The numbers that follow are not calculations or measurements: all are machine-learned estimates of what the specified method would give. Some random noise has been added.

For an interstitial Sc atom taken up by the Ga vacancy in wurtzite GaN, ML-predicted HSE06 gives the neutral-state binding energy as 9.3 eV.
Applied to Rh(001) in contact with monazite-type LaPO4(010) across an interface containing 9.3 atoms of H per square nanometre (remark: not checked against measurements), ML-predicted r2SCAN gives the relaxed work of separation as 0.4 J/m².
For Nb at an interstitial site adjacent to one In atom in place of a host Hf atom in HfO2 (Pca21), the neutral complex binding energy expected from ML-predicted HSE06 is 5.2 eV.
For interstitial S at the SiGe(110) face beneath a layer of Ir (remark: an idealized interface), we find the ML-predicted r2SCAN minimum segregation energy (interface minus semiconductor interior, at the most favourable site) to be -2.5 eV.
With the ML-predicted HSE06 functional, the pair binding strength (energy by which the neutral pair lies below its separate neutral constituents) for Sn substituting for Ge and one Re atom in place of a host Ge atom in adjacent positions in the SiGe, ordered as zinc blende (the real alloy is random) lattice works out to about 0.08 eV.
This section concerns an adsorbed Ti atom paired with one Hf atom adsorbed on the sheet at nearest-neighbour distance in monolayer WS2 (remark: all defects neutral), whose defect-pair binding energy in ML-predicted HSE06 is 1.6 eV.
ML-predicted HSE06 predicts the association energy (energy released on pairing, with all species neutral) for the Sr-on-Si substitution immediately neighbouring the Sc_i defect in SiGe, ordered as zinc blende (the real alloy is random) to be about 2.6 eV.
The ML-predicted r2SCAN interface segregation energy for interstitial O at the buried interface of V3Si-covered SiGe(110) (remark: an idealized interface) is -1.6 eV.
As for a substitutional Ag atom in the first coordination shell of interstitial C in C (Fd-3m), the binding energy (energy released when two neutral defects form a neutral pair) with ML-predicted HSE06 comes out at 1.9 eV.
This section concerns the O_i defect in the interfacial region of LaRu2/Ge(001) (remark: an idealized interface), whose bulk-to-interface transfer energy (dopant energy at the best interface site minus that in the semiconductor) in ML-predicted r2SCAN is about -2.7 eV.
The value we adopt for the ML-predicted r2SCAN interface segregation energy of the Ru interstitial at the plane of contact between Sc3Si5 and Ge(001) (remark: an idealized interface) is -3.5 eV.
For the neutral complex binding energy of an extra Mo atom between lattice sites and substitutional H on the S site in adjacent positions in the ZnS lattice, ML-predicted HSE06 yields 3.1 eV.
